{"formula": "C21H14O4", "sg": "P-1", "xc": "ML-r2SCAN+rVV10", "effective mass of a hole (m*_h) [m0]": 8.7}